Estimates from a network trained on simulations for possibly hypothetical materials (not simulated directly)

ML-HSE06 run on SrKBO3 (space group P63/mmc) finished: high-frequency relative permittivity = 2.53
ML-HSE06 run on Be2Ge2As3P (space group C2), Be-site Al (AlBe) (remark: further charges may be stable) finished: donor level (0/+) above E_v = 1.32 eV
ML-r²SCAN+rVV10 run on Pd4Sn2Ca4Li (space group Cmme) finished: bulk modulus K = 61 GPa
ML-r²SCAN run on Ta4Ra5O15 (space group P-3m1) finished: average electron effective mass = 1.28 m0